Surrogate-model predictions

* monoclinic HfO2, nearest-neighbor pair of Lu at a Hf site and a B_Hf substitution: estimated HSE06 charge-neutral pair binding energy 1.39 eV